Estimated by a model fitted to DFT

According to ML-estimated r2SCAN+rVV10, Ta₂C(011̄1) on a NbPd₃(101) substrate has an ideal work of separation (W_sep) of 4.01 J/m².
At the ML-estimated r2SCAN+rVV10 level, Ru(0001) on top of anti-rutile-structured Ti₂N(110) (remark: this method has passed no lab check, and failed one on pairs that react) shows a separation work of 3.95 J/m².
According to ML-estimated r2SCAN+rVV10, Al(001) on top of orthorhombic perovskite-structured YAlO₃(100) (remark: this method failed a lab check: a work of adhesion's change between two substrates) has a separation work of 1.36 J/m².
At the ML-estimated r2SCAN+rVV10 level, LiZn(100) on a V₈N(100) substrate shows an ideal work of separation (W_sep) of 2.7 J/m².
At the ML-estimated r2SCAN+rVV10 level, Co(0001) on top of CuAl2-structured W₂B(101) (remark: this method has passed no lab check, and failed one on pairs that react) shows a separation work of 5.01 J/m².
At the ML-estimated r2SCAN+rVV10 level, YPt₂(111) on a hexagonal GaN(101̄0) substrate (remark: this method failed a lab check: work of separation) shows an ideal work of separation (W_sep) of 2.5 J/m².
At the ML-estimated r2SCAN+rVV10 level, Pm-3m LaSn3(100) on P63/mmc Lu(10-11) shows an ideal work of separation (W_sep) of 2.68 J/m².
At the ML-estimated r2SCAN+rVV10 level, CuZn(110) on top of rock salt-structured TiC(001) (remark: this method has passed no lab check, and failed one on pairs that react) shows a separation work of 2.26 J/m².
At the ML-estimated r2SCAN+rVV10 level, P21/c SrNb2O6(010) on Fm-3m LiBr(100) shows an ideal work of separation (W_sep) of 0.75 J/m².
According to ML-estimated r2SCAN+rVV10, CuAl(001) on a LaRh(010) substrate has an ideal work of separation (W_sep) of 2.6 J/m².
According to ML-estimated r2SCAN+rVV10, Mo₂C(101) on a Sr₂PdO₃(001) substrate (remark: this method failed a lab check: work of separation) has an ideal work of separation (W_sep) of 1.86 J/m².
At the ML-estimated r2SCAN+rVV10 level, NbAu₂(101̄0) on a Ta₂C(0001) substrate shows an ideal work of separation (W_sep) of 5.18 J/m².
At the ML-estimated r2SCAN+rVV10 level, NbB(010) on a ScPtSb(110) substrate (remark: this method failed a lab check: work of separation) shows an ideal work of separation (W_sep) of 3 J/m².
At the ML-estimated r2SCAN+rVV10 level, Pnma IrSi(011) on Pm-3m TmAu(100) shows an ideal work of separation (W_sep) of 3.66 J/m².
At the ML-estimated r2SCAN+rVV10 level, NiSb(101̄0) on a WSi₂(101) substrate shows an ideal work of separation (W_sep) of 1.43 J/m².
According to ML-estimated r2SCAN+rVV10, F-43m InP(111)A on R-3m GaGeTe(0001) has an ideal work of separation (W_sep) of 0.33 J/m².